Rough figures, taken from calculations and perturbed at random.

Density functional theory with approximate r2SCAN+rVV10 with HSE06 band edges puts the conduction-band offset (AlGaAs2 minus BaMg2Bi2) for AlGaAs2(100) [P-4m2] [zincblende (110)]/BaMg2Bi2(10-11) [P-3m1] at about -0.18 eV.
This section concerns a Ca(Al)-Zn(Al) pair in aluminum nitride (AlN), whose E_CBM - E(1-/2-) in approximate HSE06 is 3.64 eV.
For reference, the approximate r2SCAN+rVV10 with HSE06 band edges conduction-band offset (MgAl2S4 minus Sb2Te3) for a vertical MgAl2S4/Sb2Te3 heterostructure of monolayers is 1.5 eV.
For the lowest energy found relative to the nearest-neighbour configuration for defects 3.61 Å apart in charge state +2 of a F(O)-Sb(Sn) pair in rutile tin dioxide, approximate r2SCAN yields -0.24 eV.
Checked the approximate r2SCAN+rVV10 with HSE06 band edges conduction-band offset (HfZrO4 minus Ca2Si) for HfZrO4(001) [P21] [ferroelectric hafnia (100)]/Ca2Si(001) [Pnma] and got about -0.12 eV.
The predicted E_CBM - E(1+/0) for an In(Hf)-Cu(i) pair in monoclinic hafnium oxide, using approximate HSE06, is 3.30 eV.
For the change in n-type Schottky barrier height for Ga substituting for Si in plane 2 (site 2, 4 Si neighbors) at the a-Ti0.33Si0.67/Si interface, sample 4, the approximate HSE06 (VASP, unrelaxed, k points: 2) value is about 0.73 eV.
In the approximate HSE06 description of a Ga(Sn)-Sb(Sn) pair in tetragonal rutile tin dioxide, the E_bind for (Ga(Sn)-Sb(Sn))^2+ formed from Ga(Sn)^1+ + Sb(Sn)^1+ (> 0 is attractive) is about -0.19 eV.
Entry for I41/amd YSi2(001) on P4/nmm HfSiS(001): approximate r2SCAN+rVV10 W_sep = about 0.5 J/m2.
